Estimates, from a fitted model

ML-estimated fundamental gap [eV]
CoO$_2$I: 2.3
Gd$_7$O$_6$Cl$_9$: 5.7
Y$_2$I$_3$N: 3.0
hexagonal LuMn$_{0.1}$Fe$_{0.9}$O$_3$ (P6$_3$cm, No. 185): 1.8
RbCu$_2$BBr$_2$O$_3$: 2.9
Gd$_2$GaB$_4$PO$_{13}$: 6.4
Ag4Ge7S16: 2.5
SrYGaSe$_4$: 2.4